Within ML-r2SCAN on a learned potential's paths, Bi vacancy migration in orthorhombic bismuth orthoniobate (Cmcm, orthorhombic) (ion charge: 3, path: the easiest) is found to have a migration energy of 2.1 eV.
Within ML-HSE06 on a learned potential's paths, O vacancy migration in triclinic GeTi3O8 (P-1, triclinic) (ion charge: -2, path: the easiest) is found to have a migration energy of 1.0 eV.
Within ML-HSE06 on a learned potential's paths, O vacancy migration in rhombohedral Sn3WO6 (tin tungsten oxide) (R3, rhombohedral) (ion charge: -2, path: the easiest) is found to have a migration energy of 0.8 eV.
Within ML-r2SCAN on a learned potential's paths, La migration by the vacancy mechanism in La3TaO7 (Cmcm) (charge: 3, path: the easiest) is found to have a migration energy of 1.9 eV.
O vacancy migration in rutile osmium(IV) oxide (ion charge: -2, path: the easiest) was studied in ML-r2SCAN on a learned potential's paths, where its migration energy equals 2.5 eV.
Within ML-r2SCAN on a learned potential's paths, O vacancy migration in monoclinic molybdic oxide (P21/c, monoclinic) (ion charge: -2, path: the easiest) is found to have a migration energy of 0.8 eV.
Interstitial Mg diffusion in monoclinic MgAl4O7 (magnesium aluminum oxide) (C2/c, monoclinic) (ion charge: 2, path: the easiest) was studied in ML-HSE06 on a learned potential's paths, where its migration energy equals 1.1 eV.
Co vacancy migration in tetragonal Fe2Co4Zn2C (iron cobalt zinc carbide) (I4/mmm, tetragonal) (path: the easiest) was studied in ML-r2SCAN on a learned potential's paths, where its migration energy equals 1.5 eV.
Se migration by the interstitial mechanism in CdSe (P42/mnm) (path: the easiest) was studied in ML-HSE06 on a learned potential's paths, where its migration energy equals 0.4 eV.
Ti vacancy migration in rhombohedral Ti5Ga2B3 (titanium gallium boride) (R-3m, rhombohedral) (path: the easiest) was studied in ML-r2SCAN on a learned potential's paths, where its migration energy equals 2.9 eV.
O vacancy migration in hexagonal Ba2DyAlO5 (barium dysprosium aluminum oxide) (P63/mmc, hexagonal) (ion charge: -2, path: the easiest) was studied in ML-HSE06 on a learned potential's paths, where its migration energy equals 0.5 eV.
Within ML-r2SCAN on a learned potential's paths, interstitial Al diffusion in tetragonal ordered Ga0.5Al0.5Sb (I-42d, tetragonal) (ion charge: 3, path: the easiest) is found to have a migration energy of 0.7 eV.
Within ML-HSE06 on a learned potential's paths, S vacancy migration in cubic strontium sulphide (Fm-3m, cubic) (ion charge: -2, path: the easiest) is found to have a migration energy of 1.9 eV.
Within ML-r2SCAN on a learned potential's paths, interstitial F diffusion in orthorhombic nickel difluoride (Pmm2, orthorhombic) (ion charge: -1, path: the easiest) is found to have a migration energy of 0.1 eV.
Interstitial Zn diffusion in monoclinic C9H6O4Zn (P21/c, monoclinic) (ion charge: 2, path: the easiest) was studied in ML-HSE06 on a learned potential's paths, where its migration energy equals 0.8 eV.
In migration by the interstitial mechanism in AlInP2 (P-4m2) (charge: 3, path: the easiest) was studied in ML-r2SCAN on a learned potential's paths, where its migration energy equals 1.0 eV.
Interstitial S diffusion in rhombohedral Rh3Sn2S2 (rhodium tin sulfide) (R-3m, rhombohedral) (path: the easiest) was studied in ML-r2SCAN on a learned potential's paths, where its migration energy equals 0.7 eV.
Within ML-r2SCAN+rVV10 on a learned potential's paths, S migration by the vacancy mechanism in TiS2 (P-3m1) (path: the easiest) is found to have a migration energy of 1.1 eV.
Vanadium vacancy migration in tetragonal intermetallic YTi4MnV4 (I4mm, tetragonal) (path: the easiest) was studied in ML-r2SCAN on a learned potential's paths, where its migration energy equals 0.9 eV.
Within ML-r2SCAN on a learned potential's paths, Ba migration by the vacancy mechanism in Ba6NiCu (P-31c) (path: the easiest) is found to have a migration energy of 0.4 eV.
Cu migration by the vacancy mechanism in CuTcO4 (Pna21) (charge: 2, path: the easiest) was studied in ML-HSE06 on a learned potential's paths, where its migration energy equals 0.7 eV.
Within ML-r2SCAN on a learned potential's paths, Cu vacancy migration in cubic intermetallic YCu7 (Im-3m, cubic) (path: the easiest) is found to have a migration energy of 0.4 eV.
Within ML-r2SCAN on a learned potential's paths, interstitial Ag diffusion in orthorhombic AgMg2GaS4 (silver magnesium gallium sulfide) (Pmn21, orthorhombic) (ion charge: 1, path: the easiest) is found to have a migration energy of 0.2 eV.
Interstitial S diffusion in orthorhombic K7Cu12BiP2S15 (P212121, orthorhombic) (path: the easiest) was studied in ML-HSE06 on a learned potential's paths, where its migration energy equals 0.8 eV.
Within ML-r2SCAN on a learned potential's paths, interstitial Tc diffusion in monoclinic Mg16Hf7TcO32 (magnesium hafnium technetium oxide) (C2/m, monoclinic) (ion charge: 2, path: the easiest) is found to have a migration energy of 1.5 eV.
Within ML-r2SCAN on a learned potential's paths, Ru migration by the interstitial mechanism in ReRu3 (Pm-3m) (path: the easiest) is found to have a migration energy of 0.6 eV.
Within ML-HSE06 on a learned potential's paths, Y migration by the vacancy mechanism in Y2Si2O7 (P-1) (charge: 3, path: the easiest) is found to have a migration energy of 2.6 eV.
O vacancy migration in cubic lead monoxide (Fm-3m, cubic) (ion charge: -2, path: the easiest) was studied in ML-HSE06 on a learned potential's paths, where its migration energy equals 0.8 eV.
Interstitial Fe diffusion in monoclinic FeCoGe2 (iron cobalt germanide) (C2/m, monoclinic) (path: the easiest) was studied in ML-r2SCAN on a learned potential's paths, where its migration energy equals 0.7 eV.
S vacancy migration in trigonal Sc5SbH2S3 (P-3m1, trigonal) (path: the easiest) was studied in ML-r2SCAN on a learned potential's paths, where its migration energy equals 2.5 eV.
Interstitial Zn diffusion in cubic zinc(II) sulfide (F-43m, cubic) (ion charge: 2, path: the easiest) was studied in ML-r2SCAN+rVV10 on a learned potential's paths, where its migration energy equals 0.6 eV.
Interstitial Ge diffusion in cubic dimagnesium germanide (Fm-3m, cubic) (path: the easiest) was studied in ML-r2SCAN on a learned potential's paths, where its migration energy equals 1.3 eV.